compound & space group & case & functional & remark & result \\
\hline
Mg2NbN3 & Cmc21 & (010) surface, from the bulk band edges & ML-r²SCAN & - & valence band maximum below the vacuum level 4.78 eV \\
MnLaSbO$_6$ & P-31c & oxygen-site vacancy (V$_{O}$) & ML-DD-RSH-CAM & further charges may be stable & (+/0) charge transition level above the VBM 3.36 eV \\